Rough figures, taken from calculations and perturbed at random

## monoclinic HfO2 (P21/c), complex of a N_O substitution and a Li_i interstitial
approximate HSE06 results
remark: some electrons of N_O–Li_i(-2) may be the host's own
energy of the 0/-2 transition above the valence band top: 6.03 eV

## α-Al2O3, Ca on Al's site
approximate HSE06 results
0/-1 ionization level above the VBM: 1.45 eV

## silicon, Pt_Si-Sn_Si pair
approximate HSE06 results
ε(+1/0) referenced to the valence band edge: -0.15 eV

## wurtzite AlN, Ca occupying one Al site next to a vacant Al site
approximate HSE06 results
remark: Ca_Al–v_Al(+1) can rearrange into a lower defect; the host may rearrange around Ca_Al–v_Al(+1); the host may rearrange around Ca_Al–v_Al(0); Ca_Al–v_Al can rearrange into a lower defect
thermodynamic charge transition level (+1/0) from the valence band: 1.76 eV

## α-quartz SiO2, Zr_Si substitutional defect next to Na at an interstitial site
approximate HSE06 results
remark: the host may rearrange around Zr_Si–Na_i(-1)
E(+1/-1) − E_VBM: 6.13 eV

## monoclinic ZrO2 (P21/c), nearest-neighbour configuration of Ca at a site normally held by Zr and substitutional Ca on the Zr site
approximate HSE06 results
remark: the host may rearrange around Ca_Zr–Ca_Zr(-1); the host may rearrange around Ca_Zr–Ca_Zr(-2)
-1/-2 thermodynamic level (from VBM): 0.9 eV

## wurtzite ZnO, Zn vacancy beside Ag replacing a Zn atom
approximate HSE06 results
energy of the -2/-3 transition above the valence band top: 1.91 eV

## HfZrO4 (Pc), nearest-neighbor pair of lanthanum replacing a zirconium atom and aluminum in place of one hafnium atom, an ordered alloy
approximate HSE06 results
remark: the host may rearrange around Al_Hf–La_Zr(+1); a lower state of Al_Hf–La_Zr(+1) may be missing; Al_Hf–La_Zr(0) can rearrange into a lower defect; the host may rearrange around Al_Hf–La_Zr(0); Al_Hf–La_Zr can rearrange into a lower defect
location of ε(+1/0) above the valence band edge: 0.65 eV

## diamond-cubic Ge (Fd-3m), S substituting for Ge paired with Si substituting for Ge at nearest-neighbour distance
approximate HSE06 results
transition level above valence band (+2/+1): 0.16 eV

## 2H-MoS2 (P63/mmc), Mo vacancy and P substituting for S on neighbouring sites
approximate HSE06 results
remark: P_S–v_Mo(0) can rearrange into a lower defect; P_S–v_Mo(-1) can rearrange into a lower defect; P_S–v_Mo can rearrange into a lower defect
thermodynamic charge transition level (0/-1) from the valence band: 0.19 eV

## orthorhombic Si2N2O, Al on Si's site next to interstitial H
approximate HSE06 results
+1/0 ionization level above the VBM: -0.08 eV

## 4H-SiC, O on C's site next to a vacancy of C
approximate HSE06 results
thermodynamic 0/-1 level above the valence band: 3.09 eV

## β-Ga2O3, complex of Si in place of one Ga atom and Ti at a Ga site
approximate HSE06 results
+2/+1 level, VBM-referenced: 3.27 eV

## wurtzite GaN, carbon atom occupying a gallium site paired with a missing nitrogen atom
approximate HSE06 results
remark: C_Ga–v_N can rearrange into a lower defect; at or just beyond a band edge in HSE06
thermodynamic charge transition level (0/-1) from the valence band: 3.11 eV

## hexagonal La2O3, complex of Hf on the La site and an O_i interstitial
approximate HSE06 results
+2/+1 ionization level above the VBM: 0.52 eV